Estimated by a model fitted to DFT

According to surrogate HSE06, a single In atom replacing Hf next to a vacancy left by a missing O atom in ferroelectric orthorhombic HfO2 has an energy released by the reaction In_Hf(-1) + v_O(-2) → In_Hf–v_O(-3) of 0.93 eV. According to ML-estimated HSE06, Sn substituting for C immediately neighbouring P on the Si sublattice in 4H-SiC (P63mc) (remark: shallow levels aren't counted) has a ε(+2/+1) − E_V of 0.15 eV. At the ML-HSE06 level, C on O's site next to Sc on Al's site in alpha-Al2O3 (R-3c) shows a binding energy with pair and constituents neutral of 0.22 eV. At the surrogate HSE06 level, Mg substituting for Al next to the Si-on-N substitution in wurtzite AlN (P63mc) shows an association energy for Mg_Al(0) + Si_N(+4) → Mg_Al–Si_N(+4) of 3.45 eV.